Approximate values from a learned model for known or invented materials.

When glassy Mg35Te12Se53 is calculated with ML-r²SCAN (remark: a learned potential made the glass), the static dielectric constant is 13.4.
We ran ML-r²SCAN on melt-quenched amorphous Fe66Al13Ge21 (remark: a learned potential made the glass) and found that its density is 7.07 g/cm³.
We ran ML-r²SCAN on a (110)-oriented Mg5SbTe2As surface (space group #65) and found that its surface energy is 0.46 J/m².
When Al (111)/SiC2N4 (110) is calculated with ML-r²SCAN+rVV10 with HSE06 band edges (remark: this method failed a lab check), the electron barrier is 2.67 eV.